Estimated by a model fitted to DFT

With estimated r2SCAN+rVV10, we obtain for a hexagonal WC(112̄0)/orthorhombic Nb₃B₄(101) stack a work of separation of 4.69 J m⁻².
Calculations on a tetragonal TaAs(001)/cubic ThTe(110) stack with estimated r2SCAN+rVV10 yield a work of separation of 2.85 J m⁻².